Approximate values: calculated results with some random noise added.

Applied to Nb on W's site next to P on Se's site in 2H-WSe2 (P63/mmc), approximate HSE06 hybrid DFT gives the complex binding energy for neutral pair from neutral constituents (positive if bound) as 0.3 eV.
Approximate HSE06 hybrid DFT complex binding energy for neutral pair from neutral constituents (positive if bound) for C on O's site next to Sc on Zr's site in monoclinic ZrO2 (P21/c): about 2.8 eV.
As for F on N's site next to Mn on Ga's site in wurtzite GaN (P63mc), the complex binding energy for neutral pair from neutral constituents (positive if bound) with approximate HSE06 hybrid DFT comes out at 1.72 eV.
Evaluating the complex binding energy for neutral pair from neutral constituents (positive if bound) for the Al-Cu pair (Al_Zn–Cu_Zn) in zincite (zinc monoxide) with approximate HSE06 hybrid DFT gives 0.4 eV.
The approximate HSE06 hybrid DFT number for the complex binding energy for neutral pair from neutral constituents (positive if bound) of the Si-vacancy pair (Si_B–v_B) in cubic boron monoarsenide is about 2.4 eV.
Property: complex binding energy for neutral pair from neutral constituents (positive if bound); system: the Ta-Zn pair (Ta_Sn–Zn_Sn) in cassiterite (tin(IV) oxide); approximate HSE06 hybrid DFT value: about 2.87 eV.
For the C-H pair (C_O–H_i) in monoclinic ordered Hf0.5Zr0.5O2 (Pc, ordered arrangement of the alloy atoms), the approximate HSE06 hybrid DFT complex binding energy for neutral pair from neutral constituents (positive if bound) is about 3.07 eV.
For Lu on Hf's site next to Si on Hf's site in monoclinic HfO2 (P21/c), approximate HSE06 hybrid DFT gives the complex binding energy for neutral pair from neutral constituents (positive if bound) as about 0.99 eV.
This section concerns Cl on O's site next to Zn on Cu's site in Cu2O (Pn-3m), whose complex binding energy for neutral pair from neutral constituents (positive if bound) in approximate HSE06 hybrid DFT is about 1.4 eV.
Question: For the Mg-Sn pair (Mg_Zn–Sn_In) in monoclinic InGaZnO4 (indium gallium zinc oxide) (P2/m, ordered arrangement of the alloy atoms), what is the complex binding energy for neutral pair from neutral constituents (positive if bound) in approximate HSE06 hybrid DFT? Answer: about 0.33 eV.
With the approximate HSE06 hybrid DFT functional, the complex binding energy for neutral pair from neutral constituents (positive if bound) for In on Zn's site next to Sn on Zn's site in wurtzite ZnO (P63mc) works out to -0.70 eV.
Here the complex binding energy for neutral pair from neutral constituents (positive if bound) for Mg on In's site next to Se on P's site in zinc-blende InP (F-43m) is given by approximate HSE06 hybrid DFT as 1.5 eV.
